Estimated by a model fitted to DFT

formula; space group; system; method; result
monoclinic HfO2; -; N on the O sublattice adjacent to one N atom in place of a host O atom; estimated HSE06; complex binding energy for total charge -2 -0.29 eV
zinc-blende CdTe; -; Zr interstitial in charge state +2; ML-predicted r2SCAN; migration energy 1.22 eV
HfZrO4; Pc; Si_Zr-Ta_Zr pair, an ordered alloy; ML-estimated HSE06; pair binding energy at total charge -2 0.18 eV
4H-SiC; -; complex of aluminum substituting for carbon and a chromium atom at an interstitial site; surrogate HSE06; equilibrium binding energy at the conduction band's bottom 0.37 eV